Mg3Ti6Ga4O21 [Cc, #9] by ML-r²SCAN → G-modulus 77 GPa
TbBS3 [Cmce, #64], antisite sulfur on the boron sublattice (S_{B}) by ML-HSE06 (remark: further charges may be stable; 4f levels left out) → (+/0) level relative to the valence band maximum 1.01 eV